Note: every value here is a machine-learned estimate of the named method's result; none was calculated or measured. Some random noise has been added.

The estimated HSE06 number for the defect-defect binding energy of one Co atom in an interstitial position and F substituting for S side by side in MoS2 (P63/mmc) (remark: all defects neutral) is about 0.48 eV.
Within estimated HSE06, the pairwise binding energy for the nearest-neighbour configuration of substitutional C on the O site and a single C atom replacing O in anatase TiO2 (remark: all defects neutral) comes to 3.5 eV.
The estimated HSE06 result for the neutral complex binding energy of Br substituting for S with the Mo monovacancy as its nearest neighbour in bulk 2H-MoS2 is 2.0 eV.
For P at a site normally held by Zn and the V_Se defect side by side in zinc-blende ZnSe, estimated HSE06 gives the binding energy (energy released when two neutral defects form a neutral pair) as 2.6 eV.
Within the estimated HSE06 approximation, the neutral-pair binding energy for Au on the Sn sublattice and P substituting for O in adjacent positions in the SnO lattice takes the value 1.37 eV.
With the estimated HSE06 functional, the binding energy (cost of moving the two defects far apart, all species neutral) for one Zn atom in an interstitial position and an extra Na atom between lattice sites in adjacent positions in the BeO lattice works out to 0.9 eV.
The estimated HSE06 result for the defect binding energy (pair and separate parts all uncharged, positive means bound) of substitutional C on the O site and substitutional vanadium on the Be site in adjacent positions in the BeO (P63mc) lattice is 7.6 eV.
Based on estimated HSE06, the neutral complex binding energy for rutile GeO2 with the Ca_Ge substitutional defect sitting right next to an interstitial Mn atom is estimated at about 5.0 eV.
The value we adopt for the estimated HSE06 defect-defect binding energy of one Nb atom in an interstitial position and P at a site normally held by As side by side in InGaAs2 (P-4m2) (remark: all defects neutral) is 0.6 eV.
The estimated HSE06 data give the pairing energy (isolated neutral defects minus neutral pair, positive if bound) for substitutional Mo on the W site and a single S vacancy on neighbouring sites in monolayer WS2 as 0.9 eV.
